Learned estimates of DFT results for possibly hypothetical materials (not simulated directly)

Fe4CAs2S (P-3m1) was studied in ML-r²SCAN, where its highest plasma frequency equals 1.94 eV.
Ga2InN3 (P61) was studied in ML-r2SCAN shifted to the HSE06 gap, where its efficiency of an ideal solar cell 0.5 μm thick by direct absorption equals 20.3 %.
Within ML-r2SCAN+rVV10 shifted to the HSE06 gap, Ge18H10F6 (P-1) is found to have a birefringence at 589 nm of 0.85.
Within ML-r²SCAN, RhAg4F7 (C2/m) is found to have an electron density of states mass of 0.75 m_e.
Al4Cu4Y3 (Immm) was studied in ML-r²SCAN, where its interband ε2 (3 eV) equals 10.3.
Within ML-r²SCAN, Ta2PdO7F (Cmmm) is found to have a vibrational free energy (50 K) of 68.7 meV/atom.
CrPrN3 (P21/m) was studied in ML-r²SCAN (remark: 4f levels left out), where its estimated least direct gap equals 1.16 eV.
LaRuW (Pnma) was studied in ML-r²SCAN, where its elastic constant (C12) equals 110 GPa.